ML-DFT (r2SCAN) predicts that SbTaCoAl (F-43m) has a B_0 of 156 GPa.
ML-DFT (r2SCAN) predicts that RbHg (P-1) has a B_0 of 9.7 GPa.
ML-r²SCAN+U predicts that LiVF6 (P-1) has a B_0 of 15.9 GPa.
ML-DFT (r2SCAN) predicts that Sc2Pt2MgY (P-3m1) has a B_0 of 96 GPa.
ML-DFT (r2SCAN) gives MoBi15Mn28O11 (Cm) a B_0 of 51.1 GPa.
ML-DFT (r2SCAN) predicts that GaAu5Ca2 (Cmcm) has a B_0 of 80 GPa.
ML-DFT (r2SCAN) gives Pd5Si (Cm) a B_0 of 175 GPa.
ML-DFT (r2SCAN) predicts that Al2BaSb2O7 (R-3) has a B_0 of 54 GPa.
ML-r²SCAN+U predicts that Ta4Ti2S11 (P1) has a B_0 of 57 GPa.
ML-DFT (r2SCAN) predicts that NiEr6Sb2 (P-62m) has a B_0 of 68 GPa.
ML-r²SCAN+rVV10 gives GaAlSb (I-4m2) a B_0 of 54 GPa.
ML-DFT (r2SCAN) predicts that Rh4La3Si4 (Immm) has a B_0 of 125 GPa.
ML-DFT (r2SCAN) gives Sr2PoTe (Pmma) a B_0 of 31.2 GPa.
ML-DFT (r2SCAN) predicts that CrCu3As4 (P-42m) has a B_0 of 76 GPa.
ML-DFT (r2SCAN) gives Pt4Ag4Mg (I4/mmm) a B_0 of 157 GPa.
ML-DFT (r2SCAN) predicts that Ca2SrLu (Cmcm) has a B_0 of 19.1 GPa.
ML-r²SCAN+rVV10 gives Au2Bi4V2Hf9N (P2_1/m) a B_0 of 112 GPa.
ML-DFT (r2SCAN) gives Pd3ScBa2As4 (P-4m2) a B_0 of 80 GPa.
ML-DFT (r2SCAN) predicts that Tl2Zr15Y5Te6 (C2/c) has a B_0 of 87 GPa.
ML-r²SCAN+rVV10 gives GaMg2NaTe4 (Pnma) a B_0 of 25.9 GPa.
ML-DFT (r2SCAN) gives Hf2Sc2GeSi2Se (P3m1) a B_0 of 106 GPa.
ML-DFT (r2SCAN) predicts that HgAgCs2F6 (I4/mmm) has a B_0 of 41.4 GPa.
ML-r²SCAN+U predicts that Cu2TcO3 (C2/m) has a B_0 of 118 GPa.
ML-DFT (r2SCAN) gives Ir3Si (Cmcm) a B_0 of 309 GPa.
ML-DFT (r2SCAN) gives GaTiNi2 (P4mm) a B_0 of 173 GPa.
ML-DFT (r2SCAN) predicts that Bi3SbTe2Se4 (P-4m2) has a B_0 of 27.1 GPa.
ML-r²SCAN+U+rVV10 gives BiNiCrHfNa2F14 (Cmmm) a B_0 of 69 GPa.
ML-r²SCAN+rVV10 predicts that BeI2 (Pnma) has a B_0 of 12.2 GPa.
ML-r²SCAN+rVV10 gives Sr2Si (Fm-3m) a B_0 of 30.5 GPa.
ML-DFT (r2SCAN) predicts that Sc3La5Ge4Te3 (P4/mmm) has a B_0 of 62 GPa.
ML-DFT (r2SCAN) predicts that Ca2OsH6 (Fm-3m) has a B_0 of 62 GPa.
ML-r²SCAN+rVV10 predicts that Yb2Sr6Sb2Se5 (R-3m) has a B_0 of 44.0 GPa.